{"formula": "Pt14Ga5Mg4", "sg": "P6/mmm, #191", "xc": "ML-r²SCAN", "shear modulus [GPa]": 60}
{"formula": "TiBa2Se4", "sg": "Pnma, #62", "case": "selenium self-interstitial (Se_i), in the growth that favours it most", "xc": "ML-r2SCAN+rVV10 with HSE06 band edges", "remark": "further charges may be stable", "formation energy with Fermi level in mid gap [eV]": 0.65}
{"formula": "melt-quenched amorphous Ga23Ge18As8Te51 (at.%)", "xc": "ML-r²SCAN", "remark": "a learned potential made the glass", "static dielectric constant": 18.9}
{"formula": "Pd5MnSb", "sg": "P4/mmm, #123", "xc": "ML-r²SCAN", "formation energy [eV per atom]": -0.42}
{"formula": "melt-quenched amorphous Ge27Si22Se51 (at.%)", "xc": "ML-r2SCAN+D3", "remark": "a learned potential made the glass", "predicted gap without tail states [eV]": 1.66}
{"formula": "Cu3LiS2", "sg": "P4/n, #85", "case": "indium atom occupying a lithium lattice site (In_Li)", "xc": "ML-r2SCAN+rVV10 with HSE06 band edges", "remark": "further charges may be stable", "transition level above valence band (+1/0) [eV]": 1.09}
{"formula": "melt-quenched amorphous Y2O3–Al2O3–La2O3 (89 mol% Y2O3, 9 mol% Al2O3, 2 mol% La2O3)", "xc": "ML-r2SCAN+rVV10", "remark": "a learned potential made the glass", "Young's modulus [GPa]": 112}
{"formula": "Hf2ZrSb", "sg": "P42/mmc", "case": "(201) surface", "xc": "ML-r²SCAN", "surface energy [J/m²]": 1.51}
{"formula": "Sn2Sr3O7", "sg": "I4/mmm, #139", "xc": "ML-r²SCAN", "hole mass [m_e]": 2.47}
{"formula": "amorphous Mg65Al35 oxide", "xc": "ML-r2SCAN with HSE06's shift", "remark": "a learned potential made the glass; this method failed a lab check", "predicted Tauc gap [eV]": 4.56}
{"formula": "InZr4N3(010) surface", "sg": "P2_1/c, #14", "xc": "ML-r²SCAN", "surface energy [J/m²]": 1.71}
{"formula": "Np2PaK3O9", "sg": "P-3m1, #164", "xc": "ML-r²SCAN", "hole mass [m_e]": 7.2}